Compound & Space group & Method & Compression modulus [GPa] \\
\hline
orthorhombic CdGa₄Sb₄Se & Imm2 & ML-r2SCAN & 53 \\
CsZr4Ir8 & R-3m & ML-r2SCAN & 76 \\